Calculated results with some random noise added

[approximate HSE06] monoclinic HfO2 in P21/c, C on O's site next to Y on Hf's site: ε(-2/-3) above the valence band maximum = 3.78 eV
[approximate HSE06] beta-Si3N4 in P63/m, phosphorus substituting for silicon beside magnesium replacing a silicon atom: -1/-3 ionization level above the VBM = 4.95 eV
[approximate HSE06] diamond cubic Si in Fd-3m, substitutional Ge on the Si sublattice next to interstitial Li: reaction energy gain for Ge_Si(0) + Li_i(+1) → Ge_Si–Li_i(+1) = -0.06 eV
[approximate HSE06] wurtzite GaN in P63mc, nearest-neighbour configuration of a single Zn atom replacing Ga and the Ga monovacancy (remark: Zn_Ga–v_Ga(+1) can rearrange into a lower defect; the host may rearrange around Zn_Ga–v_Ga(+1); Zn_Ga–v_Ga(0) can rearrange into a lower defect; the host may rearrange around Zn_Ga–v_Ga(0); Zn_Ga–v_Ga can rearrange into a lower defect): transition level above valence band (+1/0) = 1.2 eV
[approximate HSE06] tetragonal SrTiO3 in I4/mcm, vacancy of Sr next to interstitial H (remark: sensitive to the host's soft mode; the perfect host can distort, which the reference lacks): defect-pair binding energy for v_Sr(-2) + H_i(+1) → v_Sr–H_i(-1) = 1.2 eV
[approximate HSE06] monoclinic ZrO2 in P21/c, Mg replacing a Zr atom next to an Y atom occupying a Zr site: thermodynamic charge transition level (-1/-3) from the valence band = 1.72 eV
[approximate HSE06] ZB GaAs, O on As's site next to a vacancy of Ga (remark: v_Ga can rearrange into a lower defect): binding energy (attraction positive) for O_As(+1) + v_Ga(-3) → O_As–v_Ga(-2) = 1.76 eV
[approximate HSE06] 4H-SiC, O_C substitution next to oxygen in place of one carbon atom: transition level below conduction band (+2/0) = 0.91 eV
[approximate HSE06] beta-Ga2O3, complex of Zr replacing a Ga atom and a vacancy on the Ga site (remark: Zr_Ga–v_Ga(+2) can rearrange into a lower defect; the host may rearrange around Zr_Ga–v_Ga(+2); Zr_Ga–v_Ga can rearrange into a lower defect; v_Ga(+1) can rearrange into a lower defect; the host may rearrange around v_Ga(+1); v_Ga can rearrange into a lower defect): reaction energy gain for Zr_Ga(+1) + v_Ga(+1) → Zr_Ga–v_Ga(+2) = -0.37 eV
[approximate HSE06] orthorhombic Si2N2O, V_O defect adjacent to the N_O substitutional defect: ε(+1/0) − E_V = 2.09 eV
[approximate HSE06] α-Al2O3, C substituting for Al and Si substituting for Al side by side: thermodynamic charge transition level (+2/+1) from the valence band = 4.45 eV
[approximate HSE06] diamond-cubic Ge in Fd-3m, As substituting for Ge with As on the Ge sublattice as its nearest neighbour: neutral complex dissociation energy = 0.22 eV